These calculated values have been blurred a little, so none is exact

m-HfO₂, Ca-Sr pair (Ca_Hf–Sr_Hf) | approximate HSE06 hybrid DFT (remark: the host may rearrange around Ca_Hf–Sr_Hf(0); the host may rearrange around Ca_Hf(0); the host may rearrange around Sr_Hf(0)) | binding energy (positive if they attract) (Ca_Hf(0) + Sr_Hf(0) → Ca_Hf–Sr_Hf(0)): 0.83 eV
HfZrO₄ (hafnium zirconium oxide) in Pc, Ga-Ga pair (Ga_Hf–Ga_Hf), alloy with ordered site occupancy | approximate HSE06 hybrid DFT (remark: the host may rearrange around Ga_Hf–Ga_Hf(+1); a lower state of Ga_Hf–Ga_Hf(+1) may be missing; the host may rearrange around Ga_Hf(+1)) | binding energy (positive if they attract) (Ga_Hf(0) + Ga_Hf(+1) → Ga_Hf–Ga_Hf(+1)): 1.28 eV